Machine-learning estimates, not calculations

YB12(100)/Ba3GeO(010) by estimated r2SCAN+rVV10 (remark: this method failed a lab check: work of separation) => work of separation per unit area 1.57 J m⁻²